ML-r²SCAN+rVV10 with HSE06 band edges predicts that the Ti2O(01-11) (P-3m1)/GeTe(100) (Fm-3m) interface (remark: this method failed a lab check) has an electron barrier of 0.25 eV. ML-r²SCAN+rVV10 with HSE06 band edges predicts that the Ti3B4(001) (Immm)/SnSe2(0001) (P-3m1) interface (remark: this method failed a lab check) has an electron barrier of 0.09 eV.